ML estimates for possibly hypothetical materials (not calculations):

crystal & space group & system & functional & remark & result \\
\hline
(01$\bar{1}$2)-oriented In$_{4}$TiO$_{7}$ surface & R$\bar{3}$m & - & ML-r²SCAN & - & surface energy per unit area 0.65 J/m^2 \\
AlAs$_{0.5625}$P$_{0.4375}$/In$_{0.25}$Al$_{0.75}$As$_{0.3125}$P$_{0.6875}$ heterojunction, (001) orientation, at the in-plane lattice constant of AlAs$_{0.625}$Sb$_{0.375}$ & - & - & ML-HSE06+SOC & this method failed a lab check & ΔE$_{v}$ (AlAs$_{0.5625}$P$_{0.4375}$ relative to In$_{0.25}$Al$_{0.75}$As$_{0.3125}$P$_{0.6875}$) 0.00 eV \\
RbScMo$_{2}$O$_{8}$ & P$\bar{3}$m1 & - & ML-r²SCAN & - & low-frequency dielectric constant 8.3 \\
aluminum(110) contact to single-layer WSSe (Se side down) & - & - & ML-r2SCAN+rVV10 with HSE06 band edges & this method failed a lab check & Schottky barrier Φ$_{n}$ 0.69 eV \\
a-(Al$_{2}$O$_{3}$)$_{0.369}$(ZrO$_{2}$)$_{0.582}$(La$_{2}$O$_{3}$)$_{0.05}$ & - & - & ML-r²SCAN & a learned potential made the glass & static dielectric constant 16.1 \\
amorphous Sn80Sb12Mg8 oxide & - & - & ML-r2SCAN+rVV10 & a learned potential made the glass & Young's modulus E 125 GPa \\
a-(ZnO)$_{0.728}$(GeO$_{2}$)$_{0.185}$(In$_{2}$O$_{3}$)$_{0.087}$ & - & - & ML-r2SCAN+rVV10 & a learned potential made the glass & formation energy per atom (E$_{form}$) -1.64 eV atom⁻¹ \\
(102)-oriented MgBeSe$_{2}$ surface & I$\bar{4}$2d & - & an ML model of the study of adsorption in HSE06+D4 (starting from r2SCAN+rVV10's structures) & - & adsorption energy of sulfur from HSE06 with the D4 dispersion correction 0.34 eV \\
TaV5Co4 & P3 & - & ML-r²SCAN & - & electron-phonon resistivity at 300 K 99 μΩ·cm \\
(100)-oriented lead titanate surface & P4mm & - & ML-r²SCAN & - & ionization energy 5.48 eV \\
Hf$_{2}$Ta$_{3}$Fe$_{7}$GePtO$_{26}$ & No. 15 & Sm-for-Pt substitution & ML-r2SCAN with HSE06 band edges & further charges may be stable; 4f levels left out & trap level E$_{t}$ − E$_{v}$ (0/-) 0.63 eV \\
P2/c MgWO4(010) on Aea2 Si2CN4(100) & - & - & ML-r2SCAN+rVV10 with HSE06 band edges & - & ΔE$_{v}$ (MgWO$_{4}$ relative to Si$_{2}$CN$_{4}$) -1.84 eV \\